Estimated by a model fitted to DFT

Within ML-estimated HSE06, a nearest-neighbor pair of Si in place of one Hf atom and Mo substituting for Hf in monoclinic HfO2 is found to have a binding energy associated with Mo_Hf(-1) + Si_Hf(0) → Mo_Hf–Si_Hf(-1) of 0.15 eV.
S replacing an O atom next to a Zr atom occupying an In site in bixbyite In2O3 was studied in surrogate HSE06, where its association energy for S_O(+2) + Zr_In(+1) → S_O–Zr_In(+3) equals -0.81 eV.
A nearest-neighbor pair of a V_Zn vacancy and an In_Ga substitution in crystalline InGaZnO4, with Ga and Zn ordered in rows was studied in estimated HSE06, where its energy released by the reaction In_Ga(0) + v_Zn(+1) → In_Ga–v_Zn(+1) equals 0.22 eV.
Within estimated HSE06, a K atom at an interstitial site next to interstitial Li in rutile GeO2 is found to have a binding energy in the neutral charge state of -0.11 eV.
A complex of Ga at a Si site and a Ni_i interstitial in 4H-SiC was studied in ML-predicted HSE06, where its binding energy associated with Ga_Si(-1) + Ni_i(+1) → Ga_Si–Ni_i(0) equals 0.84 eV.
A complex of substitutional In on the Zr sublattice and Nb substituting for Zr in baddeleyite (ZrO2) was studied in ML-estimated HSE06, where its stabilization energy of the pair in In_Zr(-1) + Nb_Zr(+1) → In_Zr–Nb_Zr(0) equals 0.31 eV.
Ti occupying one C site immediately neighbouring a single C interstitial in C in Fd-3m was studied in ML-predicted HSE06, where its binding energy associated with Ti_C(+1) + C_i(+1) → Ti_C–C_i(+2) equals 3.4 eV.
A vanadium interstitial defect adjacent to C at a substitutional site in c-silicon was studied in ML-predicted HSE06 hybrid DFT, where its binding energy (positive if they attract) (C_Si(0) + vanadium_i(+2) → C_Si–vanadium_i(+2)) equals -0.03 eV.